Q: What does ML-DFT-r2SCAN give for CaHfCu2Ga2 (P-6m2)?
A: The width of the photon-energy range with hyperbolic dispersion is 0.00 eV.

Q: What does ML-DFT-r2SCAN give for LaPt2CuGa2 (No. 65)?
A: The width of the photon-energy range with hyperbolic dispersion is 0.00 eV.

Q: What does ML-DFT-r2SCAN give for Ta3Fe3B4 (No. 38)?
A: The width of the photon-energy range with hyperbolic dispersion is 0.00 eV.

Task: estimate the ML-r2SCAN+rVV10 result for Ba2RhGe (No. 123).
Answer: width of the photon-energy range with hyperbolic dispersion 0.00 eV

Task: estimate the ML-DFT-r2SCAN result for Ir2Ge3 (No. 194).
Answer: width of the photon-energy range with hyperbolic dispersion 0.00 eV

Task: estimate the ML-DFT-r2SCAN result for Ti6P2O (No. 12).
Answer: width of the photon-energy range with hyperbolic dispersion 0.00 eV

Q: What does ML-DFT-r2SCAN give for Sn2Zn2Ga (No. 185)?
A: The width of the photon-energy range with hyperbolic dispersion is 0.00 eV.

Task: estimate the ML-DFT-r2SCAN result for InFePtZn (P4mm).
Answer: width of the photon-energy range with hyperbolic dispersion 0.00 eV

Q: What does ML-DFT-r2SCAN give for ScMg4In5 (No. 123)?
A: The width of the photon-energy range with hyperbolic dispersion is 0.00 eV.

Q: What does ML-DFT-r2SCAN give for Ca2Mg15Cu3Sb12P4 (No. 6)?
A: The width of the photon-energy range with hyperbolic dispersion is 0.28 eV.

Q: What does ML-DFT-r2SCAN give for BiInLuO6 (No. 44)?
A: The width of the photon-energy range with hyperbolic dispersion is 0.12 eV.

Q: What does ML-DFT-r2SCAN give for Y3Ti3Cu4Ge10 (No. 71)?
A: The width of the photon-energy range with hyperbolic dispersion is 0.00 eV.

Task: estimate the ML-DFT-r2SCAN result for Pt4TaGa3 (No. 123).
Answer: width of the photon-energy range with hyperbolic dispersion 0.00 eV

Task: estimate the ML-DFT-r2SCAN result for C3Mn (Cmmm).
Answer: width of the photon-energy range with hyperbolic dispersion 0.00 eV

Task: estimate the ML-DFT-r2SCAN result for WNi9Cu2 (P4/mmm).
Answer: width of the photon-energy range with hyperbolic dispersion 0.00 eV

Task: estimate the ML-DFT-r2SCAN result for Mg4Mn2Au3 (P-3m1).
Answer: width of the photon-energy range with hyperbolic dispersion 0.00 eV